La4EuFe3I2 (space group P63/mmc) by ML-HSE → estimated E_g 0.00 eV